Estimates for ideal, clean interfaces

Q: What does ML-predicted r2SCAN+rVV10 give for Sr(111) on TaSi2(10−11) (C40 structure) (remark: this method has passed no lab check, and failed one on pairs that react)?
A: The work of interfacial separation per unit area is 1.98 J/m².

Q: What does ML-predicted r2SCAN+rVV10 give for I4/mcm TlSe(100) on P-3m1 Pr2O2Se(0001)?
A: The interface separation energy is 0.68 J/m².

Q: What does ML-predicted r2SCAN+rVV10 give for the P-3m1 CaI2(0001)/Pm-3m SrTiO3(110) interface?
A: The interface separation energy is 0.27 J/m².

Q: What does ML-predicted r2SCAN+rVV10 give for the I4/m Ti4O5(101)/I41md TaAs(001) interface?
A: The interface separation energy is 3.59 J/m².

Q: What does ML-predicted r2SCAN+rVV10 give for the Fm-3m InTe(111)/Fm-3m LuS(100) interface?
A: The interface separation energy is 1.26 J/m².

Q: What does ML-predicted r2SCAN+rVV10 give for the P4/nmm PaAs2(001)/Im-3m Mo(100) interface?
A: The interface separation energy is 3.13 J/m².

Task: estimate the ML-predicted r2SCAN+rVV10 result for the Pnnm CaBr2(010)/I4/mmm PbF4(001) interface.
Answer: interface separation energy 0.56 J/m²

Q: What does ML-predicted r2SCAN+rVV10 give for P21/c NdSe2(10-2) on R-3m RbNdSe2(10-14)?
A: The interface separation energy is 0.69 J/m².

Task: estimate the ML-predicted r2SCAN+rVV10 result for the I4/mmm TaNi2(112)/F-43m ScPdSb(100) interface (remark: this method failed a lab check: work of separation).
Answer: interface separation energy 3.11 J/m²

Q: What does ML-predicted r2SCAN+rVV10 give for the Cmcm ZrSi2(021)/R-3m Sb2Te3(0001) interface (remark: this method failed a lab check: work of separation)?
A: The interface separation energy is 0.62 J/m².

Q: What does ML-predicted r2SCAN+rVV10 give for the Fm-3m ThSe(100)/Pmna PdP2O6(010) interface (remark: this method failed a lab check: work of separation)?
A: The interface separation energy is 1.56 J/m².

Task: estimate the ML-predicted r2SCAN+rVV10 result for Fm-3m CaF2(111) on Pmn21 Ag3AsS4(010).
Answer: interface separation energy 0.34 J/m²

Task: estimate the ML-predicted r2SCAN+rVV10 result for P63/m AcCl3(10-10) on Fm-3m MgS(100).
Answer: interface separation energy 0.28 J/m²

Task: estimate the ML-predicted r2SCAN+rVV10 result for the Cmcm NiB(110)/Fm-3m Al(100) interface.
Answer: interface separation energy 3.22 J/m²

Task: estimate the ML-predicted r2SCAN+rVV10 result for Pd(001) in contact with Al-terminated Ti3AlC2(0001) (312 MAX structure) (remark: this method has passed no lab check, and failed one on pairs that react).
Answer: work of interfacial separation per unit area 5.06 J/m²

Q: What does ML-predicted r2SCAN+rVV10 give for Fe(110) on V-ended V3Si(001) (A15 structure) (remark: this method has passed no lab check, and failed one on pairs that react)?
A: The work of interfacial separation per unit area is 4.94 J/m².

Task: estimate the ML-predicted r2SCAN+rVV10 result for the I4/mcm Ta2Si(211)/P-3m1 Nd2O3(0001) interface (remark: this method failed a lab check: work of separation).
Answer: interface separation energy 1.81 J/m²

Q: What does ML-predicted r2SCAN+rVV10 give for P-6m2 MoP(10-10) on P4/mmm NbIr(101)?
A: The interface separation energy is 3.69 J/m².

Task: estimate the ML-predicted r2SCAN+rVV10 result for the I4/mmm In(001)/C2/m Sc2Si2O7(010) interface (remark: this method failed a lab check: work of separation).
Answer: interface separation energy 0.69 J/m²

Task: estimate the ML-predicted r2SCAN+rVV10 result for TiN(001) in contact with YPO4(100) (zircon structure) (remark: this method failed a lab check: a work of adhesion's change between two substrates).
Answer: work of interfacial separation per unit area 0.82 J/m²

Q: What does ML-predicted r2SCAN+rVV10 give for the Fm-3m ScB12(110)/F-43m InSb(110) interface (remark: this method failed a lab check: work of separation)?
A: The interface separation energy is 1.58 J/m².

Task: estimate the ML-predicted r2SCAN+rVV10 result for the F-43m InAs(111)A/Fm-3m Na2Se(111) interface.
Answer: interface separation energy 0.38 J/m²

Task: estimate the ML-predicted r2SCAN+rVV10 result for the I41md NbAs(101)/Fm-3m PbTe(100) interface (remark: this method failed a lab check: work of separation).
Answer: interface separation energy 1.34 J/m²

Q: What does ML-predicted r2SCAN+rVV10 give for the Fm-3m ZrB12(110)/F-43m GaSb(110) interface (remark: this method failed a lab check: work of separation)?
A: The interface separation energy is 1.76 J/m².